Surrogate-model predictions

Task: estimate the estimated r2SCAN meta-GGA result for Ta$_{\mathrm{i}}$ migration in orthorhombic YF$_{3}$ (Pnma, no. 62) (q=+5).
Answer: migration barrier 2.59 eV

Task: estimate the ML-predicted HSE06 hybrid DFT result for the complex formed by zirconium on the boron site and copper on the boron site in hexagonal boron nitride.
Answer: pair binding energy (energy released on pairing) for Cu$_{\mathrm{B}}^{×}$ + Zr$_{\mathrm{B}}^{•}$ -> (Cu$_{\mathrm{B}}$–Zr$_{\mathrm{B}}$)$^{•}$ 1.14 eV

Task: estimate the ML-predicted HSE06 hybrid DFT result for the W$_{\mathrm{In}}$–N$_{\mathrm{i}}$ complex in Ga1 In1 O4 Zn1 (P2/m, no. 10) (atomically ordered alloy).
Answer: pair binding energy (energy released on pairing) for neutral pair from neutral constituents 2.05 eV

Task: estimate the ML-predicted HSE06 hybrid DFT result for the Ca$_{\mathrm{Hf}}$–Ni$_{\mathrm{i}}$ complex in monoclinic HfO$_{2}$ (P2$_{1}$/c, no. 14).
Answer: pair binding energy (energy released on pairing) for Ca$_{\mathrm{Hf}}$′′ + Ni$_{\mathrm{i}}^{•}$ -> (Ca$_{\mathrm{Hf}}$–Ni$_{\mathrm{i}}$)′ 0.97 eV

Q: What does surrogate HSE06 hybrid DFT give for the Re$_{\mathrm{Al}}$–Sr$_{\mathrm{Al}}$ complex in rhombohedral LaAlO$_{3}$?
A: The pair binding energy (energy released on pairing) for Re$_{\mathrm{Al}}^{••••}$ + Sr$_{\mathrm{Al}}^{•}$ -> (Re$_{\mathrm{Al}}$–Sr$_{\mathrm{Al}}$)$^{•••••}$ is -0.5 eV.

Task: estimate the surrogate HSE06 hybrid DFT result for the Mo$_{\mathrm{Ga}}$–Mo$_{\mathrm{Ga}}$ complex in β-Ga$_{2}$O$_{3}$.
Answer: pair binding energy (energy released on pairing) for neutral pair from neutral constituents 0.19 eV

Q: What does ML-HSE06 hybrid DFT give for the La$_{\mathrm{Zr}}$–K$_{\mathrm{i}}$ complex in ordered Hf$_{0.5}$Zr$_{0.5}$O$_{2}$ (Pc, no. 7) (atomically ordered alloy)?
A: The pair binding energy (energy released on pairing) for La$_{\mathrm{Zr}}$′ + K$_{\mathrm{i}}^{•}$ -> (La$_{\mathrm{Zr}}$–K$_{\mathrm{i}}$)$^{×}$ is 0.29 eV.

Task: estimate the ML-HSE06 hybrid DFT result for the F$_{\mathrm{As}}$–Si$_{\mathrm{Ga}}$ complex in As1 Ga1.
Answer: pair binding energy (energy released on pairing) for p-type limit, E$_{F}$ = E$_{v}$ -0.27 eV

Q: What does ML-HSE06 hybrid DFT give for interstitial Cr next to interstitial F in diamond cubic Si (Fd-3m) (remark: shallow levels aren't counted)?
A: The (+2/0) transition level below the conduction band is 0.9 eV.

Task: estimate the estimated HSE06 hybrid DFT result for the S$_{\mathrm{N}}$–Cu$_{\mathrm{i}}$ complex in Ga1 N1 (remark: shallow levels aren't counted).
Answer: (+2/0) transition level above the valence band 2.57 eV

Q: What does surrogate HSE06 hybrid DFT give for Mg on Si's site next to a vacancy of Si in alpha-quartz SiO2 (P3221) (remark: shallow levels aren't counted)?
A: The (+1/0) donor level below the conduction band is 6.73 eV.

Task: estimate the ML-predicted HSE06 hybrid DFT result for the Cu$_{\mathrm{Al}}$–V$_{\mathrm{Al}}$ complex in theta-Al$_{2}$O$_{3}$ (remark: shallow levels aren't counted).
Answer: (+1/0) donor level above the valence band 0.79 eV

Q: What does surrogate HSE06 hybrid DFT give for the V$_{\mathrm{Ge}}$–Li$_{\mathrm{i}}$ complex in alpha-quartz GeO$_{2}$ (P3$_{1}$21, no. 152)?
A: The pair binding energy (energy released on pairing) for V$_{\mathrm{Ge}}$′′ + Li$_{\mathrm{i}}^{•}$ -> (V$_{\mathrm{Ge}}$–Li$_{\mathrm{i}}$)′ is 3.02 eV.

Task: estimate the ML-estimated HSE06 hybrid DFT result for Te on O's site next to Ti on Mg's site in MgO (Fm-3m).
Answer: pair binding energy (energy released on pairing) for Te$_{\mathrm{O}}^{••}$ + Ti$_{\mathrm{Mg}}^{••}$ -> (Te$_{\mathrm{O}}$–Ti$_{\mathrm{Mg}}$)$^{••••}$ -0.91 eV

Task: estimate the ML-r2SCAN meta-GGA result for Re$_{\mathrm{i}}$ migration in rhombohedral LiTaO$_{3}$ (R3c, no. 161) (q=+2).
Answer: migration barrier 2.25 eV

Task: estimate the estimated HSE06 hybrid DFT result for the Ag$_{\mathrm{Si}}$–Se$_{\mathrm{C}}$ complex in 4H-SiC (remark: shallow levels aren't counted).
Answer: (+2/+1) double donor level above the valence band 0.06 eV

Task: estimate the estimated r2SCAN meta-GGA result for Cr$_{\mathrm{i}}$ migration in β-Si$_{3}$N$_{4}$ (P6$_{3}$/m, no. 176) (q=0).
Answer: migration barrier 0.36 eV

Task: estimate the ML-predicted HSE06 hybrid DFT result for Pd$_{\mathrm{i}}$ migration in tetragonal SnO (P4/nmm, no. 129) (q=+2).
Answer: migration barrier 0.91 eV

Q: What does surrogate HSE06 hybrid DFT give for interstitial vanadium (V, which isn't a vacancy) next to interstitial Zn in wurtzite ZnO (P63mc) (remark: shallow levels aren't counted)?
A: The (+2/+1) double donor level below the conduction band is 0.34 eV.

Task: estimate the ML-HSE06 hybrid DFT result for the Cl$_{\mathrm{S}}$–N$_{\mathrm{S}}$ complex in sphalerite (ZnS).
Answer: pair binding energy (energy released on pairing) for Cl$_{\mathrm{S}}^{•}$ + N$_{\mathrm{S}}$′ -> (Cl$_{\mathrm{S}}$–N$_{\mathrm{S}}$)$^{×}$ 0.54 eV

Q: What does ML-HSE06 hybrid DFT give for the Sc$_{\mathrm{Al}}$–Zr$_{\mathrm{Al}}$ complex in Al1 As1?
A: The pair binding energy (energy released on pairing) for Sc$_{\mathrm{Al}}^{×}$ + Zr$_{\mathrm{Al}}^{×}$ -> (Sc$_{\mathrm{Al}}$–Zr$_{\mathrm{Al}}$)$^{×}$ is 0.12 eV.

Task: estimate the surrogate r2SCAN meta-GGA result for H$_{\mathrm{i}}$ migration in fluorite-type NiSi$_{2}$ (Fm$\bar{3}$m, no. 225).
Answer: migration barrier 0.41 eV

Task: estimate the estimated HSE06 hybrid DFT result for the P$_{\mathrm{Ti}}$–Na$_{\mathrm{i}}$ complex in rutile (TiO$_{2}$).
Answer: pair binding energy (energy released on pairing) for Fermi level at the host's own trapped hole's level 0.19 eV

Task: estimate the surrogate HSE06 hybrid DFT result for the Si$_{\mathrm{N}}$–W$_{\mathrm{Al}}$ complex in Al1 N1.
Answer: pair binding energy (energy released on pairing) for Si$_{\mathrm{N}}^{•}$ + W$_{\mathrm{Al}}^{•••}$ -> (Si$_{\mathrm{N}}$–W$_{\mathrm{Al}}$)$^{••••}$ -0.29 eV